Estimated by a model fitted to DFT

ZrO2 (space group P21/c), Cr migration by the interstitial mechanism, monoclinic, charge +4
functional: ML-estimated HSE06 hybrid DFT
migration barrier: 2.08 eV